formula; symmetry; case; theory; remark; result
NaGdCu2F8; P-1; -; ML-r2SCAN meta-GGA; without LO-TO splitting; highest-frequency Γ mode without LO–TO splitting 531 cm-1
In₃Zn₅Mn₂Te₁₅; P2₁/c, no. 14; -; ML-r2SCAN meta-GGA; -; ΔE_f -0.44 eV per atom
melt-quenched amorphous Ga₀.₈₂Ti₀.₁₁P₀.₀₇O₁.₆₂₅; -; -; ML-r2SCAN meta-GGA; a learned potential made the glass; static dielectric constant ε_0 11.4
C-ended Ti₃AlC (001)/TiN (001) interface; -; -; ML-r2SCAN+rVV10; this method failed a lab check; work of separation 2.18 J/m^2
ML GaTe/RuO₂ (110); -; -; ML-r2SCAN+rVV10; -; unrelaxed W_sep 0.40 J/m^2
ZnTbCsSe₃; Cmcm, no. 63; Zr_Tb defect; ML-r2SCAN+rVV10 with HSE06 band edges; "further charges may be stable; 4f levels left out"; (+1/0) thermodynamic transition level above the valence band edge 2.04 eV
Ga(010) on Na2O(111) (antifluorite structure); -; -; ML-r2SCAN+rVV10 with HSE06 band edges; -; Schottky barrier to the conduction band 2.61 eV
melt-quenched amorphous La₂O₃-Ta₂O₅-SiO₂ (36.1 mol% Ta₂O₅ and 14.8 mol% SiO₂, balance La₂O₃); -; -; ML-HSE06 hybrid DFT; a learned potential made the glass; predicted bandgap with tail states 5.11 eV
TiRbAgF₆; P312, no. 149; -; ML-r2SCAN meta-GGA; -; effective mass of holes 44 mₑ
Mn4Fe3Al; Cm; -; ML-r2SCAN meta-GGA; -; plasma energy 2.42 eV
Rh₃Pt₁₀Mn₂Mg₂₀; P3̄m1, no. 164; -; ML-DFT (PBEsol); -; ΔE_f -0.56 eV per atom
Ir alloyed with Cr (T = 450 K); -; -; ML-r2SCAN meta-GGA; -; free energy of solute segregation to grain boundaries -0.13 eV
amorphous Zn0.6Sc0.4O1.2 on monolayer MoS2; -; -; ML-r2SCAN with hybrid band edges; "a learned potential made the glass; this method failed a lab check"; conduction-edge offset (barrier for electrons) 1.72 eV
orthorhombic AlO₂H (100) grown on monoclinic In₂Si₂O₇ (110); -; -; ML-r2SCAN+rVV10 with HSE06 band edges; -; VBO (AlO₂H − In₂Si₂O₇) 0.16 eV
Cu₂PtPd₂Ti₂; C2/m, no. 12; -; ML-r2SCAN meta-GGA; -; plasma energy 3.30 eV
AlRbI₄; Pnma, no. 62; (011) surface, from the bulk band edges; ML-r2SCAN+rVV10; -; ionization potential (IP) 6.32 eV
InZn₁₁Te₈Se₄; Cmm2, no. 35; -; ML-r2SCAN+rVV10; -; lattice contribution to the thermal conductivity at 300 K (directional average, single isotope per element, r2SCAN + BTE) 5.1 W/mK
iron(III) arsenate; C222₁, no. 20; (010) surface; ML-r2SCAN+U; -; ionization potential (IP) 8.49 eV
MnGaAlTe3Se; Pmn21; -; ML-HSE06 hybrid DFT; -; predicted band-gap energy 1.57 eV
melt-quenched amorphous Si₀.₇₈Y₀.₂₂OxNy (N/(N+O) = 0.71); -; -; ML-r2SCAN with HSE06's shift; "a learned potential made the glass; this method failed a lab check"; predicted E_Tauc 4.39 eV
Al₄Ba₃O₉; P1̄, no. 2; N_O defect; ML-DD-RSH-CAM; further charges may be stable; (+1/0) thermodynamic transition level above the valence band edge 2.39 eV
gallium sesquiselenide; Cc, no. 9; V_Se defect, growth conditions most conducive to defect formation; ML-r2SCAN with HSE06 band edges; further charges may be stable; defect formation enthalpy with the Fermi energy at midgap 1.13 eV
Zn₂In₂S₅ (2L); -; -; ML-r2SCAN+rVV10; this method failed a lab check; work of separation 0.521 J/m^2
melt-quenched amorphous ZnO-SnO₂-SiO₂ (28 mol% SnO₂ and 21 mol% SiO₂, balance ZnO); -; -; ML-r2SCAN+rVV10; a learned potential made the glass; tensile modulus 98 GPa
TaPd₃ on an AlSb (001) substrate; -; -; ML-r2SCAN with HSE06 band edges; this method failed a lab check; Schottky barrier to the conduction band 1.01 eV
MoRb₂F₇; Pmn2₁, no. 31; (010) surface, from the bulk band edges; ML-HSE06 hybrid DFT; -; ionization potential (IP) 6.40 eV
cubic HfN (100)/orthorhombic BiTaO₄ (100) interface; -; -; ML-r2SCAN+rVV10 with HSE06 band edges; this method failed a lab check; Schottky barrier to the conduction band 0.83 eV
film of cubic Cu (100) on cubic MgS (100); -; -; ML-r2SCAN+rVV10; this method failed a lab check; work of separation 0.95 J/m^2
InTa₂; I4/mmm, no. 139; -; ML-r2SCAN meta-GGA; -; plasma energy 4.54 eV
melt-quenched amorphous ZrO₂-MgO (41 mol% MgO, balance ZrO₂); -; -; ML-r2SCAN+rVV10; a learned potential made the glass; volumetric mass density 4.72 g cm⁻³
film of orthorhombic CaCl₂ (110) on cubic LaAlO₃ (110); -; -; ML-r2SCAN+rVV10; this method failed a lab check; work of separation 0.97 J/m^2
Ga₃MgSr₂; P6̄m2, no. 187; -; ML-r2SCAN meta-GGA; -; modulus of rigidity (G) 25.3 GPa